Neural-network predictions for possibly hypothetical materials.

ML-r2SCAN+rVV10 predicts that paratellurite-structured TeO2 (100) with an Ir (111) overlayer (remark: this method failed a lab check) has an interfacial work of separation of 0.90 J/m^2.
ML-r2SCAN meta-GGA gives amorphous SiO2/HfO2 with a mixed-oxide dipole layer (50% Ta, 50% Zr, 10.9×10¹⁴ cations/cm²) (remark: a learned potential made the glass; this method failed a lab check; the HfO2 is largely crystalline) a change in threshold voltage of -0.115 V.
ML-r2SCAN meta-GGA predicts that Pt4Ag4InZn2Ho in Pm has a plasma energy ħω_p of 4.96 eV.
ML-r2SCAN+rVV10 gives Mg44Se41Te15 glass (remark: a learned potential made the glass) a Young's modulus of 40.8 GPa.
ML-RPBE gives a (21-34) slab of Al2Cu5C3 in R-3m a RPBE adsorption energy of H of -0.40 eV.
ML-r2SCAN meta-GGA predicts that Th2N2Se in P-3m1 has a static dielectric constant κ of 21.0.
ML-HSE06 hybrid DFT predicts that a (100) slab of Ca5Si2As6 in Pbam (from the bulk band edges) has an ionisation energy of 3.25 eV.
ML-r2SCAN meta-GGA gives glassy B13Co43Fe44 (remark: a learned potential made the glass) a density ρ of 7.97 g/cm3.
ML-r2SCAN+rVV10 predicts that CoNa9Ge6O18 in R3c has an estimated band gap of 2.18 eV.
ML-r2SCAN with HSE06 band edges gives V2Ga5 on AlGaAs2(110) (remark: this method failed a lab check) a barrier height Φ_Bn of 0.91 eV.
an ML model of the study of adsorption in HSE06 (starting from r2SCAN's structures) predicts that a (111) slab of Cu2Ni in Fm-3m has an E_ads of CO (HSE06) of -1.72 eV.
ML-r2SCAN meta-GGA gives CoGa6Mn2SrP2 in Cmmm an estimated band gap of 0.00 eV.
ML-r2SCAN meta-GGA gives HfRh5Ge in P4/mmm an intrinsic resistivity at 300 K of 18.1 micro-ohm cm.
ML-r2SCAN meta-GGA predicts that TiSc2P in P4/nmm has a modulus of rigidity (G) of 60 GPa.
ML-r2SCAN meta-GGA gives Sr5In2As in I4/mcm a plasma energy ħω_p of 1.72 eV.
ML-r2SCAN meta-GGA predicts that a (133) slab of InCdAgSe3 in Cm has a surface formation energy of 0.37 J/m^2.
ML-r2SCAN+rVV10 with HSE06 band edges predicts that the Ga2Te5 (101)/SrS (100) heterointerface has a valence band discontinuity ΔE_v (positive if higher in the film) of 0.92 eV.
ML-r2SCAN+D4 predicts that AlTe in R3m has an estimated band gap of 1.18 eV.
ML-r2SCAN+rVV10 predicts that Al0.36Zn0.36Sn0.28O1.46 glass (remark: a learned potential made the glass) has a density ρ of 5.13 g/cm3.
ML-r2SCAN meta-GGA gives the (001) surface of Ti4NbN4 in I4/m an OH adsorption energy using the regularized-restored SCAN (r²SCAN) functional of -1.51 eV.
ML-QSGW gives Ba2PtTe in Fm-3m an estimated band gap of 2.38 eV.
ML-r2SCAN meta-GGA predicts that LiSiB in P63mc has a modulus of rigidity (G) of 121 GPa.
ML-r2SCAN meta-GGA predicts that a (10-11) slab of Rh2CoTi in P-62m has a WF of 4.35 eV.
ML-r2SCAN meta-GGA predicts that a (100) slab of TaMg3N4 in I4/mmm has a WF of 4.66 eV.